# Properties predicted by machine learning for known or invented materials (not calculations)

monoclinic Ba11Ga6O24Th2 (P2/m, monoclinic)
functional: ML-r2SCANh
static k value: 22

NbRh3(111) (Pm-3m) deposited on AgCl(110) (Fm-3m), lattice match 2
functional: ML-r2SCAN+rVV10
remark: this method failed a lab check
work of interfacial separation: 2.0 J m⁻²